Predictions of a model fitted to DFT for possibly hypothetical materials.

formula & symmetry & case & theory & remark & depth of the defect's deepest level from the nearer band edge [eV] \\
\hline
K₂PbSnF₂Cl₄ & P2₁/c & substitutional sulfur impurity at the chlorine site (SCl) & ML-r2SCAN+rVV10, against HSE06's band edges & - & 1.05 \\
Ra₆SbAsN₂ & P6₃/mmc & nitrogen vacancy (VN) & ML-r2SCAN, against HSE06's band edges & - & 0.268 \\
Cd₃Se₂S & Cc & substitutional potassium impurity at the cadmium site (KCd) & ML-r2SCAN+rVV10, against HSE06's band edges & - & 0.437 \\
CuAu₂TaTe₄ & P4̄2m & interstitial cobalt atom (Coᵢ) & ML-r2SCAN+rVV10, against HSE06's band edges & - & 0.431 \\
Cd2TeSe & P-4m2 & Na on Cd's site & ML-r2SCAN+rVV10, against HSE06's band edges & - & 0.234 \\
ZnBeTe₂ & R3m & interstitial lanthanum atom (Laᵢ) & ML-r2SCAN+rVV10, against HSE06's band edges & - & 0.91 \\
AgSi₂P₃ & Cc & interstitial cobalt atom (Coᵢ) & ML-r2SCAN, against HSE06's band edges & - & 0.340 \\
ordered In₀.₂₅Ga₀.₇₅N & Cm & substitutional cobalt impurity at the gallium site (CoGa) & ML-r2SCAN, against HSE06's band edges & - & 0.81 \\
CsK₂Au₃Sb₂ & R3̄m & interstitial phosphorus atom (Pᵢ) & ML-r2SCAN+rVV10, against HSE06's band edges & - & 0.55 \\
indium monosulfide & I4/mmm & interstitial silver atom (Agᵢ) & ML-r2SCAN, against HSE06's band edges & - & 0.091 \\
ordered CaTe₀.₈₇₅S₀.₁₂₅ & F4̄3m & substitutional phosphorus impurity at the tellurium site (PTe) & ML-r2SCAN, against HSE06's band edges & - & 1.13 \\
vanadium pentoxide & C2/m & substitutional zirconium impurity at the vanadium site (Zr(V)) & ML-r2SCAN+rVV10, against HSE06's band edges & - & 1.49 \\
Ba2Si5N8 & Pmn21 & interstitial Be & ML-r2SCAN, against HSE06's band edges & - & 1.06 \\
Cu₂GeTeS₂ & Imm2 & substitutional nickel impurity at the copper site (NiCu) & ML-r2SCAN, against HSE06's band edges & - & 0.312 \\
MgHg₂ZnTe₄ & I4̄ & substitutional bismuth impurity at the tellurium site (BiTe) & ML-r2SCAN+rVV10, against HSE06's band edges & - & 0.51 \\
Li2Ga2TeSe3 & C2 & interstitial H & ML-r2SCAN, against HSE06's band edges & - & 1.27 \\
SMoO6 & Amm2 & Ta on Mo's site & ML-r2SCAN, against HSE06's band edges & - & 1.49 \\
GaSBr7 & Pc & Ge on S's site & ML-r2SCAN+rVV10, against HSE06's band edges & - & 1.06 \\
CdZn₂Se₃ & Cc & substitutional copper impurity at the zinc site (CuZn) & ML-r2SCAN+rVV10, against HSE06's band edges & - & 0.90 \\
CaGa2O4 & Pnma & interstitial Se & ML-r2SCAN, against HSE06's band edges & - & 2.05 \\
Dy₂PdGeO₆ & P2₁/c & substitutional magnesium impurity at the dysprosium site (MgDy) & ML-r2SCAN, against HSE06's band edges & 4f levels left out & 0.69 \\
Zn₄Ta₂O₉ & P3̄c1 & substitutional tungsten impurity at the tantalum site (WTa) & ML-r2SCAN, against HSE06's band edges & - & 1.11 \\
Mg₂In₂SeS₄ & P3̄m1 & interstitial hydrogen atom (Hᵢ) & ML-r2SCAN+rVV10, against HSE06's band edges & - & 0.295 \\
AgGaTeS & Cc & Fe on Ga's site & ML-r2SCAN+rVV10, against HSE06's band edges & - & 0.57 \\